Q: What does ML-r2SCAN+rVV10 with HSE06 band edges give for Si(100) [Fd3̄m] on top of Sb₂Te₃(0001) [R3̄m]?
A: The valence band offset of Si with respect to Sb₂Te₃ is -0.3 eV.

Task: estimate the ML-r2SCAN+rVV10 with HSE06 band edges result for MgSb₂O₆(001) [P4₂/mnm] on top of SnSe(100) [Pnma].
Answer: valence band offset of MgSb₂O₆ with respect to SnSe -2.5 eV

Task: estimate the ML-r2SCAN+rVV10 with HSE06 band edges result for P63/mmc SrCuAs(10-10) on Fm-3m CaF2(110).
Answer: valence band offset of SrCuAs with respect to CaF₂ 6.6 eV

Q: What does ML-r2SCAN+rVV10 with HSE06 band edges give for P4/nmm BiOF(001) on P63mc AlN(11-20)?
A: The valence band offset of BiOF with respect to AlN is -1.6 eV.

Q: What does ML-r2SCAN+rVV10 with HSE06 band edges give for PrNbO₄(221̄) [C2/c] on top of SnTe(100) [Fm3̄m] (remark: 4f levels left out)?
A: The valence band offset of PrNbO₄ with respect to SnTe is -4.1 eV.

Q: What does ML-r2SCAN+rVV10 with HSE06 band edges give for BaWO₄(001) [I4₁/a] on top of MgAl₂O₄(110) [Fd3̄m]?
A: The valence band offset of BaWO₄ with respect to MgAl₂O₄ is -0.8 eV.

Task: estimate the ML-r2SCAN+rVV10 with HSE06 band edges result for AlInAs₂(001) [P4̄m2] [zincblende (100)] on top of ZnF₂(100) [P4₂/mnm].
Answer: valence band offset of AlInAs₂ with respect to ZnF₂ 5.2 eV

Task: estimate the ML-r2SCAN+rVV10 with HSE06 band edges result for ZnSe(100) [F4̄3m] on top of Li₃As(0001) [P6₃/mmc].
Answer: valence band offset of ZnSe with respect to Li₃As -1.0 eV